Surrogate-model predictions

Crystal, Theory, Remark, Work of separation W_sep [J/m^2]
film of BaI2(100) [Pnma] on ZnGeN2(010) [Pna2_1], surrogate r2SCAN+rVV10, -, 0.5
film of LaB6(111) [Pm-3m] on GeO2(10-10) [P3_121], surrogate r2SCAN+rVV10, this method failed a lab check: work of separation, 2.6
P-3m1 La2O3(0001) on Fm-3m CaS(100), surrogate r2SCAN+rVV10, -, 0.7
film of Rh2P(110) [Fm-3m] on MoO2(100) [P2_1/c], surrogate r2SCAN+rVV10, -, 1.5
I4/mmm NbGa3(001) on P-43m Cu3TaS4(100), surrogate r2SCAN+rVV10, this method failed a lab check: work of separation, 1.7
P63/mmc NiSb(10-10) on I4/mmm Sr2TiO4(001), surrogate r2SCAN+rVV10, this method failed a lab check: work of separation, 0.7
film of YIr2(110) [Fd-3m] on Si(100) [Fd-3m], surrogate r2SCAN+rVV10, this method failed a lab check: work of separation, 4.1
Pd(111)/YTaO4(−111) (M′-fergusonite type) stack, surrogate r2SCAN+rVV10, this method failed a lab check: a work of adhesion's change between two substrates, 1.1